Li2Bi2S3Se in C2 / ML-r2SCAN+rVV10 / average electron effective mass: 0.29 m0
orthorhombic CaTiO3(010) covered by cubic LiH(100), lattice match 4 / ML-r2SCAN+rVV10 (remark: this method failed a lab check) / work of separation W_sep: 1.51 J m⁻²
Ni(111)/MgTiO3(0001) / ML-r2SCAN+rVV10 (remark: this method failed a lab check) / work of separation W_sep: 0.94 J m⁻²
Fe-Zr-Si amorphous alloy (11 at.% Zr and 11 at.% Si, balance Fe) / ML-r2SCAN meta-GGA (remark: a learned potential made the glass) / formation energy: -0.03 eV/atom
YbMn6Ge6 in P6/mmm / ML-r2SCAN meta-GGA / E_form: -0.25 eV/atom
interface between Li and 6H-SiC(000-1) / ML-r2SCAN with HSE06 band edges (remark: this method failed a lab check) / Ec − EF at the interface: 2.11 eV
LaNiBi in P4/nmm / ML-r2SCAN meta-GGA / E_form: -0.66 eV/atom
Lu2B8PdRu7 in R3m / ML-r2SCAN meta-GGA / αV/3 at 300 K: 6.6 ×10⁻⁶ K⁻¹